Surrogate-model predictions for possibly hypothetical materials (not first-principles results).

[ML-r²SCAN] SnInSrH [P3m1, no. 156], calculated at 300 K: phonon thermal conductivity of the isotopically pure crystal = 4.0 W/m·K